Compound; Space group; Functional; Remark; Result
C22H22CuN8O4; C2/c, monoclinic; ML-r²SCAN; -; static dielectric constant 4.07
amorphous Si18.6Hf14.5La4.1O44N18.9; -; ML-r2SCAN with HSE06's shift; "a learned potential made the glass; this method failed a lab check"; predicted Tauc gap 4.36 eV
Sr3LaTi4N8; P4mm, tetragonal; ML-r²SCAN; -; shear modulus 56 GPa
SrxPb1−xHfO3 (x = 0.5)/KSbO3 heterojunction on a (001) SrTiO3 substrate; -; an ML model of a dielectric-dependent hybrid with spin–orbit coupling; this method failed a lab check; hole barrier from the first layer into the second 1.35 eV